Machine-learning estimates, not calculations

AgMg(110)/ZrN(001) interface | estimated r2SCAN+rVV10 (remark: this method has passed no lab check, and failed one on pairs that react) | interfacial cleavage energy: 1.55 J/m2
Ta2AlC(0001) grown on BaSb2O6(10-12) | estimated r2SCAN+rVV10 (remark: this method failed a lab check: work of separation) | work of separation (WoS): 2.74 J/m2
InBi(001) grown on SrZn2P2(0001) | estimated r2SCAN+rVV10 (remark: this method failed a lab check: work of separation) | work of separation (WoS): 0.51 J/m2
Ti5Se4(100) grown on LuPd(100) | estimated r2SCAN+rVV10 | work of separation (WoS): 1.54 J/m2
Ca(110) grown on Hf3AlN(001) | estimated r2SCAN+rVV10 | work of separation (WoS): 1.77 J/m2
Sr2Ta2O7(010) grown on BiFeO3(11-20) | estimated r2SCAN+rVV10 | work of separation (WoS): 1.35 J/m2
TiH2(112) grown on cubic TaN(100) | estimated r2SCAN+rVV10 | work of separation (WoS): 2.52 J/m2
LaCuOSe(100) grown on PbS(100) | estimated r2SCAN+rVV10 | work of separation (WoS): 0.66 J/m2
Bi3Se4(0001) grown on PrB6(111) | estimated r2SCAN+rVV10 | work of separation (WoS): 0.53 J/m2
F-43m GaP(100) on P-4m2 AlGaAs2(100) [zincblende (110)] | estimated r2SCAN+rVV10 | work of separation (WoS): 1.1 J/m2
P63/mmc Re(10-11) on Cmc21 ZrGeTe4(010) | estimated r2SCAN+rVV10 (remark: this method failed a lab check: work of separation) | work of separation (WoS): 2.3 J/m2
MgCu2(100) grown on Sr2Si(100) | estimated r2SCAN+rVV10 (remark: this method failed a lab check: work of separation) | work of separation (WoS): 1.82 J/m2
P-3m1 La2O3(0001) on Fm-3m K2PdCl6(110) | estimated r2SCAN+rVV10 | work of separation (WoS): 0.58 J/m2
I4/mcm Nb5Si3(100) on I-42d CuBS2(101) | estimated r2SCAN+rVV10 (remark: this method failed a lab check: work of separation) | work of separation (WoS): 2.99 J/m2
LiOH(001) grown on tetragonal ZrO2(100) | estimated r2SCAN+rVV10 | work of separation (WoS): 0.89 J/m2
CaZrO3(100) grown on AgScO2(0001) | estimated r2SCAN+rVV10 | work of separation (WoS): 0.94 J/m2